Estimated by a model fitted to DFT

Calculations on P4/mmm Ba2Nb5O9(001) on P-4m2 AlInP2(100) [zincblende (110)] with ML-estimated r2SCAN+rVV10 (remark: this method failed a lab check: work of separation) yield a work per unit area to separate the interface into two free surfaces of 0.92 J/m². Calculations on P6222 NbSi2(10-10) on Fddd RuGa2(111) with ML-estimated r2SCAN+rVV10 (remark: this method failed a lab check: work of separation) yield a work per unit area to separate the interface into two free surfaces of 3 J/m². Calculations on InP(110) (F-43m) on top of Sr2In2O5(100) (Ima2) with ML-estimated r2SCAN+rVV10 yield a work per unit area to separate the interface into two free surfaces of 2.28 J/m². Calculations on Pt2Ge(10-10) (P-62m) on top of SrHg(110) (Pm-3m) with ML-estimated r2SCAN+rVV10 yield a work per unit area to separate the interface into two free surfaces of 2.52 J/m². With ML-estimated r2SCAN+rVV10, we obtain for VNi3(101) (I4/mmm) on top of CaGe2O5(010) (P-1) (remark: this method failed a lab check: work of separation) a work per unit area to separate the interface into two free surfaces of 2.32 J/m². With ML-estimated r2SCAN+rVV10, we obtain for Pt3Si(11-1) (C2/m) on top of SnSe(100) (Pnma) (remark: this method failed a lab check: work of separation) a work per unit area to separate the interface into two free surfaces of 1.29 J/m². Calculations on Al-terminated LiAlO2(101) covered by Ga(010) with ML-estimated r2SCAN+rVV10 (remark: this method failed a lab check: a work of adhesion's change between two substrates) yield a reversible work per unit area to separate the interface into two free surfaces of 1.15 J/m². Calculations on Pt3Ge2(100) (Pnma) on top of W(111) (Im-3m) with ML-estimated r2SCAN+rVV10 yield a work per unit area to separate the interface into two free surfaces of 4.58 J/m². With ML-estimated r2SCAN+rVV10, we obtain for Nb3B4(001) (Immm) on top of BaAgSb(10-12) (P6_3/mmc) (remark: this method failed a lab check: work of separation) a work per unit area to separate the interface into two free surfaces of 1.95 J/m². Calculations on La2O3(0001) (P-3m1) on top of CdCl2(0001) (R-3m) with ML-estimated r2SCAN+rVV10 yield a work per unit area to separate the interface into two free surfaces of 0.37 J/m². Calculations on BaTiO3(100) (P4mm) on top of Cu2HgSiTe4(001) (I-42m) with ML-estimated r2SCAN+rVV10 yield a work per unit area to separate the interface into two free surfaces of 0.8 J/m². With ML-estimated r2SCAN+rVV10, we obtain for V6Si5(010) (Ibam) on top of XeIF7(001) (I4/m) (remark: this method failed a lab check: work of separation) a work per unit area to separate the interface into two free surfaces of 2.25 J/m². With ML-estimated r2SCAN+rVV10, we obtain for Pnma Ir3Si4(100) on Pbam Ti9Se2(100) a work per unit area to separate the interface into two free surfaces of 4.52 J/m². With ML-estimated r2SCAN+rVV10, we obtain for W(110) (Im-3m) on top of BaCu2S2(100) (Pnma) (remark: this method failed a lab check: work of separation) a work per unit area to separate the interface into two free surfaces of 2.83 J/m². With ML-estimated r2SCAN+rVV10, we obtain for ZrIr3(100) (Pm-3m) on top of ZnAl2Te4(100) (I-4) (remark: this method failed a lab check: work of separation) a work per unit area to separate the interface into two free surfaces of 2.72 J/m². With ML-estimated r2SCAN+rVV10, we obtain for GeSe(100) (Pnma) on top of PbSe(111) (Fm-3m) a work per unit area to separate the interface into two free surfaces of 0.37 J/m². With ML-estimated r2SCAN+rVV10, we obtain for NdPt2(100) (Fd-3m) on top of CuTe(001) (Pmmn) a work per unit area to separate the interface into two free surfaces of 1.38 J/m². Calculations on P63/mmc Cd(10-11) on Pnma Ir3Si4(100) with ML-estimated r2SCAN+rVV10 yield a work per unit area to separate the interface into two free surfaces of 2.13 J/m². With ML-estimated r2SCAN+rVV10, we obtain for C49-structured TiSi2(001) covered by Al(111) (remark: this method has passed no lab check, and failed one on pairs that react) a reversible work per unit area to separate the interface into two free surfaces of 2.08 J/m². With ML-estimated r2SCAN+rVV10, we obtain for RuAs2(101) (Pnnm) on top of SrTiO3(100) (Pm-3m) a work per unit area to separate the interface into two free surfaces of 1.02 J/m². Calculations on TaN(10-11) (P-6m2) on top of Li(111) (Im-3m) with ML-estimated r2SCAN+rVV10 yield a work per unit area to separate the interface into two free surfaces of 2.2 J/m². Calculations on RuAl(110) on CoSi2(111) (fluorite structure) with ML-estimated r2SCAN+rVV10 (remark: this method has passed no lab check, and failed one on pairs that react) yield a reversible work per unit area to separate the interface into two free surfaces of 3.89 J/m². With ML-estimated r2SCAN+rVV10, we obtain for Zn(0001) (P6_3/mmc) on top of BeAl2O4(010) (Pnma) (remark: this method failed a lab check: work of separation) a work per unit area to separate the interface into two free surfaces of 0.82 J/m². With ML-estimated r2SCAN+rVV10, we obtain for LiZn(111) (Fd-3m) on top of PtCoO2(0001) (R-3m) a work per unit area to separate the interface into two free surfaces of 4.21 J/m². With ML-estimated r2SCAN+rVV10, we obtain for GaN(100) (F-43m) on top of Ho2O2Se(0001) (P-3m1) a work per unit area to separate the interface into two free surfaces of 1.91 J/m². With ML-estimated r2SCAN+rVV10, we obtain for Pd3B(110) (Pnma) on top of MoGe2(001) (Pnma) a work per unit area to separate the interface into two free surfaces of 3.17 J/m². With ML-estimated r2SCAN+rVV10, we obtain for MoTe2(001) (P2_1/m) on top of ErSb(100) (Fm-3m) a work per unit area to separate the interface into two free surfaces of 0.48 J/m². Calculations on AgScSe2(10-10) (P-3m1) on top of SrIn2O4(100) (Pnma) with ML-estimated r2SCAN+rVV10 yield a work per unit area to separate the interface into two free surfaces of 1.09 J/m². With ML-estimated r2SCAN+rVV10, we obtain for Al(100) (Fm-3m) on top of In(001) (I4/mmm) a work per unit area to separate the interface into two free surfaces of 1.27 J/m². Calculations on P4/mmm MnIr(110) on I4/mmm Sm2O2Te(103) with ML-estimated r2SCAN+rVV10 (remark: this method failed a lab check: work of separation) yield a work per unit area to separate the interface into two free surfaces of 1.79 J/m². Calculations on Zr-terminated SrZrO3(101) covered by Ba(110) with ML-estimated r2SCAN+rVV10 (remark: this method failed a lab check: a work of adhesion's change between two substrates) yield a reversible work per unit area to separate the interface into two free surfaces of 1.3 J/m². With ML-estimated r2SCAN+rVV10, we obtain for TaRu(110) (P4/mmm) on top of GeTe(100) (Fm-3m) (remark: this method failed a lab check: work of separation) a work per unit area to separate the interface into two free surfaces of 2.51 J/m².